{"compound": "Ti22Bi3MoS4", "space_group": "Cm", "method": "ML-r²SCAN", "A_U": 0.252}
{"compound": "Cs5K10At9I6", "space_group": "P41", "method": "ML-HSE", "estimated E_g^SOC [eV]": 3.22}
{"compound": "Ga4O7(001)", "space_group": "P-1", "method": "ML-r²SCAN", "directionally averaged tensile surface stress [N/m]": 0.95}
{"compound": "Sr4CrV3O12", "space_group": "Im-3m", "method": "ML-r2SCAN+U", "electron spin polarisation at ε_F [%]": -62}
{"compound": "Ni2VO4", "space_group": "Cmmm", "method": "ML-r2SCAN+U shifted to the HSE06 gap", "direct absorption onset at α = 1 μm⁻¹ [eV]": 3.18}
{"compound": "MgF2 (magnesium difluoride)", "space_group": "P212121", "method": "ML-r2SCAN and r2SCAN+rVV10", "highest longitudinal-optic (LO) polar mode frequency [cm⁻¹]": 639}
{"compound": "Sc4InGeB2", "space_group": "P-6m2", "method": "ML-r²SCAN", "reflectance at 550 nm [%]": 50.0}
{"compound": "V3Se4Te2", "space_group": "P-6m2", "method": "ML-r2SCAN+rVV10", "d(log moment)/d(log volume)": 0.43}
{"compound": "Mn2CrSbTe6", "space_group": "C2/m", "method": "ML-r2SCAN+rVV10", "largest atom-resolved magnetic moment [μB]": 4.2}
{"compound": "Ag4Ga3Sn", "space_group": "Pmm2", "method": "ML-r²SCAN", "longitudinal acoustic velocity [km/s]": 3.44}
{"compound": "La5Au4Rh", "space_group": "P4/mmm", "method": "ML-r²SCAN", "reflectance at 450 nm [%]": 51.0}
{"compound": "TaCo2Pd", "space_group": "R-3m", "method": "ML-r²SCAN", "bulk resistivity times mean free path along the axis where the product is largest [×10⁻¹⁶ Ω m²]": 36.1}
{"compound": "Cs2TeBrClF4(01-1)", "space_group": "P-1", "system": "from the bulk band edges", "method": "ML-HSE", "CBM depth below vacuum [eV]": 2.01}
{"compound": "K3Ba3NpS8", "space_group": "R-3m", "method": "ML-r2SCAN+rVV10", "estimated direct gap E_g^dir [eV]": 0.75}
{"compound": "Y3Co2In", "space_group": "P3", "method": "ML-r²SCAN", "average interband contribution to Im(ε) in the 800–2500 nm range": 33.6}
{"compound": "Ni(111)–anti-CdI2-structured Nb2C(01−11) interface", "method": "ML-r2SCAN+rVV10", "remark": "this method failed a lab check", "metal–substrate work of adhesion W_a (not exceeding 2σ_metal) [J m-2]": 4.09}